A fitted model's guesses (not first-principles results).

Calculations on the (21-3) facet of SnCrNaS₄ [Pm] with an ML model of the study of adsorption in HSE06 (starting from r2SCAN's structures) yield an adsorption energy of F by HSE06 of 0.21 eV. Calculations on the (101) facet of Pd₂CaGe [Pnma] with ML-RPBE yield an adsorption energy of H by RPBE of -0.30 eV. Calculations on the (010) facet of Mn₃Fe₃Sb₂Pt₂O₂₄ [Cmcm] with an ML model of the study of adsorption in HSE06+D4 (starting from r2SCAN+rVV10's structures) yield an adsorption energy of CO by HSE06+D4 of -0.90 eV. Calculations on the (130) facet of PbTi₃Se [Cmcm] with ML-r2SCAN meta-GGA yield an adsorption energy of H by r2SCAN of -1.04 eV. With ML-RPBE, we obtain for the (100) facet of CoGa₃In₃Ge₄As [C2/m] an adsorption energy of H by RPBE of 0.12 eV. Calculations on the (110) surface of LaRh3GeB [Cmcm] with ML-RPBE yield an adsorption energy of CO by RPBE of -1.64 eV. Calculations on the (010) surface of Mg3InGa3 [C2/m] with an ML model of the study of adsorption in HSE06+D4 (starting from r2SCAN's structures) yield an adsorption energy of CO by HSE06+D4 of -0.63 eV. With ML-BEEF-vdW, on RPBE's structures, we obtain for the (100) facet of SrMoO₄ (strontium molybdate) [I4₁/a] an adsorption energy of H by BEEF-vdW of 0.88 eV.